These calculated values have been blurred a little, so none is exact

## 4H-silicon carbide [P63mc, no. 186], N_{C}-S_{C}
approximate HSE06 results
complex binding energy for (N_{C}-S_{C})^3+ formed from N_{C}^+ + S_{C}^2+ (> 0 is attractive): -0.79 eV

## monoclinic HfO2 [P21/c], Lu on Hf's site next to Mg on Hf's site
approximate HSE06 results
remark: the host may rearrange around Lu_Hf–Mg_Hf(0); the host may rearrange around Mg_Hf(+1)
complex binding energy for (Lu_{Hf}-Mg_{Hf})^0 formed from Lu_{Hf}^- + Mg_{Hf}^+ (> 0 is attractive): 0.54 eV